Estimates for ideal, clean interfaces

the Fm-3m YSb(100)/P4_2/nmc ZrO2(101) interface was studied in ML-predicted r2SCAN+rVV10 (remark: this method failed a lab check: work of separation), where its ideal work of separation equals 0.95 J m-2.

Within ML-predicted r2SCAN+rVV10, the C2/m NbAs2(10-1)/I4/m Ti5Se4(110) interface is found to have an ideal work of separation of 1.02 J m-2.

Within ML-predicted r2SCAN+rVV10, Pm-3m MgAu(110) on P-62m TaN(10-10) is found to have an ideal work of separation of 2.74 J m-2.

the Im-3m Li(111)/Pm-3m AuZn(111) interface was studied in ML-predicted r2SCAN+rVV10, where its ideal work of separation equals 2.58 J m-2.

the P6_3/mcm Ta5N6(0001)/P6_3/mmc La(0001) interface was studied in ML-predicted r2SCAN+rVV10, where its ideal work of separation equals 2.47 J m-2.

Fm-3m InTe(111) on Pmn21 TaIrTe4(001) was studied in ML-predicted r2SCAN+rVV10, where its ideal work of separation equals 0.41 J m-2.

the I4_1md NbP(001)/I4/mcm Nb5Si3(100) interface was studied in ML-predicted r2SCAN+rVV10, where its ideal work of separation equals 4.35 J m-2.

the Fm-3m ScS(100)/Pmmn Ag3Sn(100) interface was studied in ML-predicted r2SCAN+rVV10, where its ideal work of separation equals 1.01 J m-2.

the C2/m Ga4GeO8(001)/P4_2/mnm MgH2(100) interface was studied in ML-predicted r2SCAN+rVV10, where its ideal work of separation equals 1.48 J m-2.

the P6_3/mmc Be(0001)/C2/m Ni3Sn4(001) interface was studied in ML-predicted r2SCAN+rVV10, where its ideal work of separation equals 2.18 J m-2.

Im-3m V(110) on Fm-3m Ir2P(100) was studied in ML-predicted r2SCAN+rVV10, where its ideal work of separation equals 6.74 J m-2.

Within ML-predicted r2SCAN+rVV10, the Cmcm NiB(111)/Pnna BiNbO4(110) interface (remark: this method failed a lab check: work of separation) is found to have an ideal work of separation of 1.25 J m-2.

the Fm-3m Rh(100)/P4_2/m La2Pd2O5(100) interface was studied in ML-predicted r2SCAN+rVV10 (remark: this method failed a lab check: work of separation), where its ideal work of separation equals 1.64 J m-2.

Within ML-predicted r2SCAN+rVV10, the R-3 Ba2BiSbO6(10-14)/F-43m ScPtSb(110) interface is found to have an ideal work of separation of 1.89 J m-2.

Within ML-predicted r2SCAN+rVV10, the I-42m V3S(110)/Pm-3m NbO(100) interface is found to have an ideal work of separation of 3.24 J m-2.

Fm-3m CaO(100) on Fm-3m KI(100) was studied in ML-predicted r2SCAN+rVV10, where its ideal work of separation equals 0.28 J m-2.

the Fdd2 Y3Ge5(010)/Pm-3m Ti3InN(100) interface was studied in ML-predicted r2SCAN+rVV10, where its ideal work of separation equals 2.16 J m-2.

NiAl(110)/Si3N4(0001) (β-silicon nitride type) was studied in ML-predicted r2SCAN+rVV10 (remark: this method failed its lab check), where its ideal work of separation equals 2.11 J m-2.

the Im-3m W(110)/R-3m CaGa2As2(10-14) interface was studied in ML-predicted r2SCAN+rVV10 (remark: this method failed a lab check: work of separation), where its ideal work of separation equals 2.12 J m-2.

Within ML-predicted r2SCAN+rVV10, the Pm-3m CuAu3(110)/F-43m YNiSb(110) interface (remark: this method failed a lab check: work of separation) is found to have an ideal work of separation of 2.34 J m-2.

Within ML-predicted r2SCAN+rVV10, Fe(110) on Ti2N(111) (anti-rutile structure) (remark: this method has passed no lab check, and failed one on pairs that react) is found to have an ideal work of separation of 3.59 J m-2.

Fm-3m ZrC(100) on Fm-3m AgBr(100) was studied in ML-predicted r2SCAN+rVV10 (remark: this method failed a lab check: work of separation), where its ideal work of separation equals 0.97 J m-2.

the Cmcm TiSi2(001)/F-43m GaAs(110) interface was studied in ML-predicted r2SCAN+rVV10 (remark: this method failed a lab check: work of separation), where its ideal work of separation equals 1.09 J m-2.

Within ML-predicted r2SCAN+rVV10, the Pm-3m NbRh3(100)/Cmcm LaRh(010) interface is found to have an ideal work of separation of 2.88 J m-2.